Learned estimates of DFT results for known or invented materials.

According to ML-r²SCAN+rVV10 with HSE06 band edges, the P4/mbm Hf3Ge2(110)/Fddd RuAl2(111) interface (remark: this method failed a lab check) has an electron barrier of 0.81 eV.
According to ML-r²SCAN with HSE06's shift, amorphous Sn0.66Zr0.2Hf0.08Bi0.06O1.97 (remark: a learned potential made the glass; this method failed a lab check) has an estimated Tauc gap of 3.24 eV.
According to ML-r²SCAN, cubic Ni5Sn [Pm-3m] has a formation energy of -0.04 eV per atom.
According to ML-r²SCAN, hexagonal Ti3Se3S [P63/m] has a formation energy of -1.43 eV per atom.
At the ML-r²SCAN level, amorphous Sb43In24Al23Si10 oxide (remark: a learned potential made the glass) shows a static dielectric constant of 12.3.
According to ML-r²SCAN with hybrid band edges, the SiGe3–amorphous TiO2 interface (remark: a learned potential made the glass; this method failed a lab check) has an electron barrier of 0.69 eV.
At the ML-r²SCAN level, tetragonal IrPd25Pt4W3 [I4/mmm] shows a formation energy of -0.07 eV per atom.
At the ML-r²SCAN level, tetragonal BaSrNa2Te2F2 [P4mm] (remark: without LO-TO splitting) shows a highest zone-center phonon of 254 cm⁻¹.